Q: What does an ML model of a dielectric-dependent hybrid + SOC give for BiAl0.25Lu0.75O3/SrHf0.25Sn0.75O3 on K0.5Na0.5TaO3(001) (remark: this method failed a lab check)?
A: The conduction-band edge of SrHf₀.₂₅Sn₀.₇₅O₃ above that of BiAl₀.₂₅Lu₀.₇₅O₃ is 0.43 eV.

Q: What does ML-HSE06 give for Vac_O in tetragonal Gd₂O₂S [I4/mmm, #139] (remark: further charges may be stable)?
A: The (0/+1) CTL above the VBM is 2.87 eV.

Q: What does ML-r²SCAN+rVV10 with HSE06 band edges give for tetragonal AgGaS₂ (101) covered by hexagonal SrAgP (10-14)?
A: The valence-band edge of SrAgP above that of AgGaS₂ is 1.66 eV.

Q: What does ML-r²SCAN with HSE06 band edges give for I_Se in monoclinic Cu₂MgSiSe₃S [Cm, #8] (remark: further charges may be stable)?
A: The (−1/0) CTL above the VBM is 1.87 eV.